lithium lanthanum technetium nitride Li₂LaTcN₄ (space group Pmn2₁), point defect V_N
functional: ML-DD-RSH-CAM
remark: further charges may be stable
trap level Et − Ev (+1/0): 2.57 eV

SiGe(110)–LaS interface
functional: ML-DFT-r2SCAN
interface energy: 0.86 J m⁻²

NaGaOS (space group Cmc21), (100) surface
functional: ML-r²SCAN+rVV10
VBM depth below vacuum: 5.62 eV

In₂Ge₂S₃ (space group Fddd)
functional: ML-r²SCAN+rVV10
B0: 46.1 GPa

TlPTeO₅ (space group P1̄)
functional: ML-DD-RSH-CAM with spin-orbit coupling
estimated VBM–CBM gap: 5.73 eV

iron chromium oxide Fe₂Cr₃O₁₂ (space group P1̄)
functional: ML-r²SCAN+U and HSE06
total (electronic + ionic) dielectric constant: 10.9

Fm-3m Al(100) on Aem2 Bi2TeO5(100)
functional: ML-r²SCAN+rVV10
remark: this method failed a lab check
work per unit area to separate the interface into two free surfaces: 1.20 J m⁻²

GaAs0.25P0.75/Al0.125Ga0.875As on GaAs(001)
functional: ML-HSE06+SOC
remark: this method failed a lab check
Ev(first layer) - Ev(second layer): -0.13 eV

Re(0001) on Ni2B(112) (CuAl2 structure)
functional: ML-r²SCAN+rVV10
remark: this method failed a lab check
reversible work per unit area to separate the interface into two free surfaces: 4.82 J m⁻²

SnP3 on InGaAs2(110)
functional: ML-DFT-r2SCAN
interface energy: 0.59 J m⁻²

magnesium phosphide MgP₄ (space group C2/c), (001) slab, from the bulk band edges
functional: ML-DFT-r2SCAN
VBM depth below vacuum: 4.79 eV

ordered Mg₀.₅Zn₀.₅Se₀.₅S₀.₅ (space group P3m1), vanadium on the Mg site
functional: ML-DFT-HSE06
remark: further charges may be stable
trap level Et − Ev (+1/0): 1.74 eV

I4/mcm AgAuF4(110) on Pm-3m BaSnO3(100)
functional: ML-r²SCAN+rVV10 with HSE06 band edges
Ev(film) - Ev(substrate): -0.03 eV

AgZnAsS3 (space group Cc), neutral Ag vacancy, Ag-rich
functional: ML-DFT-r2SCAN
formation enthalpy: 1.16 eV

WPd6Ag (space group P4/mmm)
functional: ML-DFT-r2SCAN
shear modulus μ: 76 GPa

CaAg₂C₂O₆ (space group P3̄)
functional: ML-r²SCAN+rVV10
CBM effective mass: 0.65 m₀

amorphous gallium-germanium-antimony-sulfur (7 at.% Ga, 25 at.% Ge, 23 at.% Sb and 45 at.% S)
functional: ML-r²SCAN+D3
remark: a learned potential made the glass
formation energy: -0.20 eV per atom

Nb(110) deposited on zinc blende-structured BN(110)
functional: ML-r²SCAN+rVV10 with HSE06 band edges
n-type barrier height: 3.22 eV

InZn₂₀Co₃₀NaGe₄ (space group C2/m)
functional: ML-DFT-r2SCAN
shear modulus μ: 61 GPa

InCuSb₂S₅ (space group P1̄)
functional: ML-DFT-r2SCAN
CBM effective mass: 0.45 m₀

amorphous arsenic-tellurium-selenium (7 at.% As, 10 at.% Te and 83 at.% Se)
functional: ML-DFT-r2SCAN
remark: a learned potential made the glass
static relative permittivity εr: 11.2

As₄S₆ (space group Fd3̄m), point defect P_S
functional: an ML model of the study of a defect (r²SCAN+rVV10, against HSE06's band edges)
remark: further charges may be stable
defect formation energy (DFE) with EF at the center of the band gap, under defect-favoring growth conditions: 2.17 eV

CuPdSe2 (space group C2/m)
functional: ML-DFT-HSE06
estimated VBM–CBM gap: 0.00 eV

bilayer ZrHfSe4
functional: ML-r²SCAN+rVV10
remark: this method failed a lab check
energy per unit area required to separate the layers: 0.285 J m⁻²

ZnCaSi₂P₄ (space group I4̄), vacancy-mediated Si self-diffusion, ion charge: 2, path: the easiest
functional: ML-r²SCAN on a learned potential's paths
migration barrier: 0.90 eV

amorphous La42N43C15 at 2.334 g/cm³
functional: ML-r²SCAN+rVV10
remark: a learned potential made the glass
formation energy: -1.30 eV per atom

Al3Sc(111) on Al2O3(0001) (corundum structure)
functional: ML-r²SCAN+rVV10 with HSE06 band edges
n-type barrier height: 4.61 eV

CaNiC2 (space group Amm2)
functional: ML-DFT-r2SCAN
bulk resistivity at room temperature: 67 μΩ·cm

trigonal InSiTe₃(0001)/rock-salt PaN(100) junction
functional: ML-r²SCAN+rVV10
remark: this method failed a lab check
work per unit area to separate the interface into two free surfaces: 1.47 J m⁻²

manganese iron cobalt germanide MnFe₂CoGe₂ (space group Immm), (110) slab
functional: ML-DFT-r2SCAN
E_vac − EF: 4.52 eV

HfGa2SnTe9 (space group Pmn21)
functional: ML-r²SCAN+rVV10
remark: without LO-TO splitting
highest-frequency Γ mode without LO–TO splitting: 234 1/cm

amorphous zirconium-boron-nitrogen-hydrogen (44 at.% Zr, 23 at.% B, 13 at.% N and 20 at.% H, density 2.721 g/cm³)
functional: ML-r²SCAN+rVV10
remark: a learned potential made the glass
modulus of elasticity in tension: 214 GPa